Machine-learning estimates (not simulated directly)

formula; symmetry; system; functional; remark; result
Mg4 Rh5 Sc1; #123; -; ML-DFT-r2SCAN; -; plasma frequency ωp 6.1 eV
HfO2; Pbcn; Te on O's site, in the growth that favours it most; ML-r²SCAN with HSE06 band edges; further charges may be stable; defect formation energy at mid-gap 3.7 eV
TbMg (110)/GeSb2Te4 (0001); -; -; ML-r²SCAN+rVV10 with HSE06 band edges; "this method failed a lab check; 4f levels left out"; Schottky barrier height for electrons 0.0 eV
Mo1 Nb3 W2; #74; -; ML-DFT-r2SCAN; -; plasma frequency ωp 7.3 eV
a-As35Mg33Te32; -; -; ML-DFT-r2SCAN; a learned potential made the glass; low-frequency dielectric constant 16
Au-doped Cu at 700 K; -; -; ML-DFT-r2SCAN; -; free energy change per solute atom on segregation from the bulk to grain boundaries -0.3 eV
Be3 Ca1 O6(20-1) slab; #12; -; ML-DFT-r2SCAN; -; surface energy 0.7 J m⁻²
Ni8 Pt2 Sb1(10-1) slab; #12; -; ML-DFT-PBEsol; -; work function φ 4.8 eV
C6H14Cl2CuN6O4; P21/c; -; ML-DFT-r2SCAN; -; static dielectric constant κ 4.9
Cl36 Cs3 Nb3 Rb1 Ta9 Tl2; #12; -; ML-r²SCAN+rVV10; -; hole effective mass 7 m0
interface of InxGa1−xP (x = 0.6875) with ZnS1−xTex (x = 0.75) (substrate: ZnTe(110)); -; -; ML-HSE06 with spin–orbit coupling; this method failed a lab check; VBM of In0.6875Ga0.3125P relative to ZnS0.25Te0.75 0.0 eV
Ti (0001)–Ti-ended Ti2AlN (0001) (211 MAX structure) interface; -; -; ML-r²SCAN+rVV10; this method failed a lab check; work of interfacial separation per unit area 4.7 J m⁻²
Co3 Se4 Zr4; #12; -; ML-r²SCAN+rVV10; -; K0 102 GPa
Cs2MgSn2Se4; C2/m; -; ML-r²SCAN+rVV10; -; heat of formation -1.0 eV/atom
C6H15Cl2N; #2; -; ML-r²SCAN+rVV10; -; average electron effective mass 1.4 m0
B5 F3 Ga6 S15; #176; -; ML-DFT-r2SCAN; -; hole effective mass 4 m0
Ga1 Os3 Y2; #194; -; ML-DFT-r2SCAN; -; shear modulus 58 GPa
Mg4P6N12Se; Cc; interstitial N; ML-DFT-HSE06; further charges may be stable; (+/0) charge transition level above the VBM 1.6 eV
amorphous Ca76Te24 oxide; -; -; ML-r²SCAN+rVV10; a learned potential made the glass; mass density (ρ) 3.9 g/cm3
amorphous Sn61Ga21In18 oxide; -; -; ML-r²SCAN+rVV10; a learned potential made the glass; mass density (ρ) 6.4 g/cm3
Zr3Pd2Ga4; C2/m; -; ML-DFT-r2SCAN; -; shear modulus 67 GPa
La4AuN2; Cmcm; (001) surface; ML-DFT-r2SCAN; -; work function φ 2.6 eV
Sr2CeThP4; P2/m; -; ML-r²SCAN+rVV10; -; shear modulus 43 GPa
Au (111)–LaOBr (001) (matlockite structure) interface; -; -; ML-r²SCAN+rVV10; this method failed a lab check; work of interfacial separation per unit area 0.4 J m⁻²
amorphous 69SnO2-19ZnO-12ZrO2 (mol%); -; -; ML-r²SCAN+rVV10; a learned potential made the glass; mass density (ρ) 6.3 g/cm3
Ca1 Ge2 Ir1 Mg1; #119; neutral missing iridium atom, iridium chemical potential at its upper limit; ML-DFT-r2SCAN; -; defect formation enthalpy ΔHf 1.4 eV
NiCl2·4H2O; #14; Ni–H antisite pair, charge: 0; ML-DFT-r2SCAN; -; defect formation energy E_form of a closely spaced antisite pair 1.4 eV
Ga in W at 550 K; -; -; ML-DFT-r2SCAN; -; free energy change per solute atom on segregation from the bulk to grain boundaries -1.0 eV
RbCo(SO4)2; P-1; -; ML-r²SCAN+U; -; K0 31 GPa
CrTaV2Ge2; P4mm; -; ML-DFT-r2SCAN; -; estimated bandgap energy 0.0 eV
C2 Mg1 Ni3; #194; -; ML-DFT-r2SCAN; -; K0 185 GPa
interface of Si1−xGex (x = 0.0625) with Ge (substrate: Ge0.9Sn0.1(001)); -; -; ML-HSE06 with spin–orbit coupling; this method failed a lab check; VBM of Si0.9375Ge0.0625 relative to Ge -0.4 eV